Approximate values: calculated results with some random noise added.

Within the approximate HSE06+SOC approximation, the ΦBn shift for Si-site P at the junction of amorphous Ti0.50(Si,Ge)0.50 with Si0.5Ge0.5 (sample no. 9, layer 3, site no. 1, local environment: 2 Ge, 2 Si) takes the value about -0.45 eV.
The value we adopt for the approximate r2SCAN (VASP, relaxed) ΦBn shift of a-Ti0.33Si0.67/Si (contact sample 3, dopant: B_Si, plane 3, site 2, NN: 4 Si) is about 0.59 eV.
Note that the approximate r2SCAN (VASP, relaxed) ΦBn shift for Sn substituting for Si in atomic layer 2 of the interface between amorphous Ti0.50Si0.50 and Si (site 4, coordinated by 3 Ti and 3 Si, sample 16) is -0.04 eV.
Evaluating the ΦBn shift for S for Si in the film (site 8, with 5 Ti and 4 Si as neighbours) at a contact of amorphous Ti0.50Si0.50 on Si, wide sample 10 with approximate r2SCAN (VASP, relaxed, cutoff ev: 450, datasets: semicore) gives about 0.06 eV.
In this work, the ΦBn shift for a-Ti0.50Si0.50/Si (contact sample 14, dopant: In_Si, plane 3, site 4, NN: 4 Si) at the approximate HSE06+SOC level is about 0.17 eV.
